# Neural-network predictions for real and hypothetical materials

ML-r2SCAN+rVV10 run on Pd(111) on K-ended KMgF3(001) (cubic perovskite structure) (remark: this method failed a lab check) finished: work of separation = 0.4 J/m²
ML-r2SCAN+rVV10 with HSE06 band edges run on P63/mmc LiO(10-10) on F-43m InP(110) finished: valence offset (film less substrate) = 0.1 eV
ML-r2SCAN+rVV10 run on tetragonal NbAs (103) covered by cubic KCl (110) (remark: this method failed a lab check) finished: work of separation = 0.4 J/m²
ML-r2SCAN+rVV10 run on amorphous As54Te46 (remark: a learned potential made the glass) finished: formation energy = 0.1 eV/atom
ML-r²SCAN run on INa3O in Pnma finished: electronic permittivity = 3.2
ML-r2SCAN+rVV10 run on amorphous Si0.53B0.36Ba0.11OxNy (N/(N+O) = 0.26) (remark: a learned potential made the glass) finished: Young's modulus = 66 GPa
ML-r2SCAN+rVV10 with HSE06 band edges run on Pnma Ru4Si3(001) on F-43m GaN(110), fit 2 (remark: this method failed a lab check) finished: electron barrier = 0.9 eV
ML-r²SCAN run on V3Pt on amorphous ZrO2 (remark: a learned potential made the glass; this method failed a lab check) finished: effective work function = 4.1 eV